Estimated by a model fitted to DFT

According to ML-predicted r²SCAN+rVV10, cubic Ca(111)/hexagonal Zr5Al3C(10-11) has an ideal work of separation of 1.91 J m⁻². At the ML-predicted r²SCAN+rVV10 level, cubic OsSi(100)/trigonal CaIr2P2(10-10) shows an ideal work of separation of 2.83 J m⁻².